Machine-learning estimates, not calculations

Crystal & Theory & Remark & Ideal work of separation [J m⁻²] \\
\hline
rhombohedral Sr$_{3}$V$_{2}$O$_{8}$(01$\bar{1}$2) on top of rhombohedral BiAlO$_{3}$(11$\bar{2}$0) & ML-predicted r²SCAN+rVV10 & - & 1.66 \\
Os(0001) on N-terminated TaN(10$\bar{1}$2) (tungsten carbide structure) & ML-predicted r²SCAN+rVV10 & this method has passed no lab check, and failed one on pairs that react & 3.13 \\
P21/m Nb2Se3(10-1) on F-43m AlSb(110) & ML-predicted r²SCAN+rVV10 & this method failed a lab check: work of separation & 0.28 \\
cubic ZrW$_{2}$(100) on top of cubic ZrC(100) & ML-predicted r²SCAN+rVV10 & - & 3.25 \\
cubic ZrIr$_{3}$(100) on top of cubic GaP(110) & ML-predicted r²SCAN+rVV10 & this method failed a lab check: work of separation & 4.04 \\
tetragonal Pt$_{2}$Si(112) on top of trigonal HfSe$_{2}$(0001) & ML-predicted r²SCAN+rVV10 & this method failed a lab check: work of separation & 0.55 \\
cubic CoSi(100) on top of cubic PdSb$_{2}$(100) & ML-predicted r²SCAN+rVV10 & - & 1.99 \\
cubic GeTe(111) on top of trigonal BaMg$_{2}$Sb$_{2}$(0001) & ML-predicted r²SCAN+rVV10 & - & 0.55 \\
Pm-3m ThTe(110) on I-42d ZnGeP2(110) & ML-predicted r²SCAN+rVV10 & this method failed a lab check: work of separation & 1.93 \\
tetragonal HgCdTe$_{2}$(001) [zincblende (100)] on top of cubic KBr(100) & ML-predicted r²SCAN+rVV10 & - & 0.28 \\
orthorhombic NiGe(101) on top of monoclinic InTaO$_{4}$(110) & ML-predicted r²SCAN+rVV10 & this method failed a lab check: work of separation & 1.28 \\
Sc(0001) on B-ended ScB2(11−21) (aluminium diboride structure) & ML-predicted r²SCAN+rVV10 & this method has passed no lab check, and failed one on pairs that react & 4.67 \\